ML estimates for materials that may not exist (not first-principles results):

[ML-r²SCAN+rVV10] Rb2OsOCl5 in I4mm: net magnetic moment = 0.00 μB/atom
[ML-r2SCAN meta-GGA] W7Ge (tungsten germanide) in P21/m: net magnetic moment = 0.00 μB/atom
[ML-r²SCAN+rVV10] CaTi7Cu8Si16 (calcium titanium copper silicide) in C2/m: net magnetic moment = 0.00 μB/atom
[ML-MS2] CoBiO3 (cobalt bismuth oxide) in Pmc21: net magnetic moment = 0.00 μB/atom
[ML-r2SCAN meta-GGA] BaAgZnO3 (barium silver zinc oxide) in Cmc21: net magnetic moment = 0.00 μB/atom
[ML-r²SCAN+rVV10] In3N2O2F11 in C2/m: net magnetic moment = 0.00 μB/atom
[ML-HSE06 hybrid DFT] Ca6Ga3BO12 in R-3: net magnetic moment = 0.00 μB/atom
[ML-r2SCAN meta-GGA] Sr5Ca2Si3PbO14 in P-1: net magnetic moment = 0.00 μB/atom